A fitted model's guesses for real and hypothetical materials (not first-principles results).

crystal & symmetry & method & result \\
\hline
ScW2Mo & P-6m2 & ML-r²SCAN & bulk modulus 200 GPa \\
Mg4O3(OH)2 & P-3m1 & ML-HSE06 & estimated band gap 6.16 eV \\